{"compound": "CrS3Th", "space_group": "Pnma, no. 62", "method": "ML-r2SCAN+rVV10", "largest phonon frequency in the Brillouin zone [1/cm]": 370}
{"compound": "ordered Mg0.5Zn0.5Te0.5Se0.5", "space_group": "R3m, no. 160", "method": "ML-r2SCAN+rVV10", "largest phonon frequency in the Brillouin zone [1/cm]": 314}
{"compound": "CuF5Ga", "space_group": "C2/c, no. 15", "method": "ML-r2SCAN+U", "largest phonon frequency in the Brillouin zone [1/cm]": 676}
{"compound": "F3OTa", "space_group": "Cmcm, no. 63", "method": "ML-r2SCAN+rVV10", "largest phonon frequency in the Brillouin zone [1/cm]": 1004}
{"compound": "CaS4SiTl2", "space_group": "Pc, no. 7", "method": "ML-r²SCAN", "largest phonon frequency in the Brillouin zone [1/cm]": 540}
{"compound": "Sc3Al2B3O12", "space_group": "Ia-3d", "method": "ML-r²SCAN", "largest phonon frequency in the Brillouin zone [1/cm]": 1239}
{"compound": "LaO3Zr", "space_group": "Pnma, no. 62", "method": "ML-r2SCAN+U", "largest phonon frequency in the Brillouin zone [1/cm]": 634}
{"compound": "ScGe", "space_group": "Cmcm", "method": "ML-r²SCAN", "largest phonon frequency in the Brillouin zone [1/cm]": 279}
{"compound": "BaCaNiO3", "space_group": "C2/m", "method": "ML-r²SCAN", "largest phonon frequency in the Brillouin zone [1/cm]": 647}
{"compound": "CrP2", "space_group": "Pnnm, no. 58", "method": "ML-r²SCAN", "largest phonon frequency in the Brillouin zone [1/cm]": 478}
{"compound": "CdSb4Se10Y2", "space_group": "Pca21, no. 29", "method": "ML-r2SCAN+rVV10", "largest phonon frequency in the Brillouin zone [1/cm]": 235}
{"compound": "Ba2InLaS5", "space_group": "Cmc21, no. 36", "method": "ML-r2SCAN+rVV10", "largest phonon frequency in the Brillouin zone [1/cm]": 351}
{"compound": "Ba5Nd8Mg4O21", "space_group": "I4/m", "method": "ML-r²SCAN", "largest phonon frequency in the Brillouin zone [1/cm]": 634}
{"compound": "GaSiZn", "space_group": "P4/nmm, no. 129", "method": "ML-r²SCAN", "largest phonon frequency in the Brillouin zone [1/cm]": 335}
{"compound": "CV8", "space_group": "P42/mnm, no. 136", "method": "ML-r²SCAN", "largest phonon frequency in the Brillouin zone [1/cm]": 661}
{"compound": "Ga2NiS4", "space_group": "I-42m, no. 121", "method": "ML-r²SCAN", "largest phonon frequency in the Brillouin zone [1/cm]": 395}